Surrogate-model predictions

Formula & Functional & Remark & Work per unit area to separate the interface into two free surfaces [J/m²] \\
\hline
P42/mnm RuO2(101) on I4/m Ti5Se4(110) & surrogate r²SCAN+rVV10 & - & 2.4 \\
hexagonal tantalum disilicide (0001)/cubic rubidium hydride (110) stack & surrogate r²SCAN+rVV10 & this method failed a lab check: work of separation & 1.1 \\
orthorhombic niobium monoboride (010)/tetragonal pentatungsten trisilicide (101) stack & surrogate r²SCAN+rVV10 & - & 5.2 \\
cubic BaNbO$_3$(110)/tetragonal copper aluminum diselenide (101) stack & surrogate r²SCAN+rVV10 & this method failed a lab check: work of separation & 1 \\
P63/mcm Zr5Ge3(10-10) on Fm-3m YP(100) & surrogate r²SCAN+rVV10 & - & 2.2 \\
B$_{27}$-TiB(101)/β-SiB$_3$(110) stack & surrogate r²SCAN+rVV10 & this method failed a lab check: work of separation & 4.6 \\
I4/mmm WSi2(101) on P-4m2 InGaAs2(100) [zincblende (110)] & surrogate r²SCAN+rVV10 & this method failed a lab check: work of separation & 1.5 \\
trigonal Sb$_2$Te(0001)/hexagonal cadmium selenide (0001)A stack & surrogate r²SCAN+rVV10 & this method failed a lab check: work of separation & 0.3 \\
ZrSi2-type hafnium digermanide (010)/tetragonal calcium molybdate (001) stack & surrogate r²SCAN+rVV10 & this method failed a lab check: work of separation & 1.7 \\
Fm-3m Co2FeAl(111) on P4/mbm Nb3B2(100) & surrogate r²SCAN+rVV10 & - & 4.7 \\
orthorhombic Pt$_2$Ge$_3$(201)/cubic zirconium carbide (100) stack & surrogate r²SCAN+rVV10 & - & 2.2 \\
cubic YPd$_3$(111)/cubic calcium(111) stack & surrogate r²SCAN+rVV10 & - & 2.2 \\
tetragonal praseodymium oxyiodide (001)/trigonal lanthanum oxysulfide (0001) stack & surrogate r²SCAN+rVV10 & - & 0.2 \\
hcp erbium(0001)/fluorite calcium fluoride (111) stack & surrogate r²SCAN+rVV10 & this method failed a lab check: work of separation & 0.7 \\
P-3m1 TiTe2(0001) on Cmcm Ta3N5(001) & surrogate r²SCAN+rVV10 & this method failed a lab check: work of separation & 0.6 \\
silica(001) [I$\bar{4}$2d]/monoclinic bismuth vanadate (010) stack & surrogate r²SCAN+rVV10 & - & 2.1 \\
cubic nickel monoaluminide (110)/cubic vanadium nitride (100) stack & surrogate r²SCAN+rVV10 & - & 1.7 \\
rhombohedral aluminum fluoride (01$\bar{1}$2)/rock-salt holmium nitride (100) stack & surrogate r²SCAN+rVV10 & - & 0.7 \\
tetragonal Mn$_2$Au(001)/hexagonal tantalum disilicide (10$\bar{1}$1) stack & surrogate r²SCAN+rVV10 & - & 3.6 \\
hexagonal titanium diboride (0001)/orthorhombic dicesium trisulfide (110) stack & surrogate r²SCAN+rVV10 & this method failed a lab check: work of separation & 1.7 \\
orthorhombic cesium lead bromide (010)/trigonal praseodymium oxyselenide (01$\bar{1}$1) stack & surrogate r²SCAN+rVV10 & - & 0.6 \\
Pm-3m Sc3InN(100) on P63/mmc MoTe2(0001) & surrogate r²SCAN+rVV10 & this method failed a lab check: work of separation & 1 \\
tetragonal copper gallium diselenide (103)/β-K$_2$SO$_4$(100) stack & surrogate r²SCAN+rVV10 & - & 0.4 \\
cubic Cu$_3$Au(100)/tetragonal copper cadmium germanium selenide (001) stack & surrogate r²SCAN+rVV10 & this method failed a lab check: work of separation & 1.7 \\